| compound | space group | theory | work function φ [eV] |
|---|---|---|---|
| (0001)-oriented LiSiB surface | P$\bar{6}$m2 | ML-r2SCAN | 2.6 |